Output of a DFT surrogate for real and hypothetical materials.

We ran ML-DFT-r2SCAN on BaLaIr4 (F-43m) and found that its plasmonic quality −ε1/ε2 at 633 nm is 0.6.

When Ga14ZnAl (P4/mmm) is calculated with ML-DFT-r2SCAN, the plasmonic quality −ε1/ε2 at 633 nm is 3.3.

We ran ML-DFT-r2SCAN on Mg3ZrZnRu (P4mm) and found that its plasmonic quality −ε1/ε2 at 633 nm is 0.1.

When Th3Pd7Au2 (R-3m) is calculated with ML-DFT-r2SCAN, the plasmonic quality −ε1/ε2 at 633 nm is 0.0.

When PdS2Au8 (F222) is calculated with ML-DFT-r2SCAN, the plasmonic quality −ε1/ε2 at 633 nm is 0.1.

When Sr2MgPt2Zn3 (Cm) is calculated with ML-DFT-r2SCAN, the plasmonic quality −ε1/ε2 at 633 nm is 0.7.

We ran ML-DFT-r2SCAN on Ho2Co2Al (Immm) and found that its plasmonic quality −ε1/ε2 at 633 nm is 0.1.

When FeCo3Cu12 (P-3m1) is calculated with ML-DFT-r2SCAN, the plasmonic quality −ε1/ε2 at 633 nm is 0.8.

When N3Au4 (I4/mmm) is calculated with ML-DFT-r2SCAN, the plasmonic quality −ε1/ε2 at 633 nm is 0.2.

We ran ML-DFT-r2SCAN on Zr3Zn (Pmmn) and found that its plasmonic quality −ε1/ε2 at 633 nm is 0.1.

When CaRh2Ga (Fm-3m) is calculated with ML-DFT-r2SCAN, the plasmonic quality −ε1/ε2 at 633 nm is 0.2.

When Ca3YIn4 (Im-3m) is calculated with ML-DFT-r2SCAN, the plasmonic quality −ε1/ε2 at 633 nm is 0.2.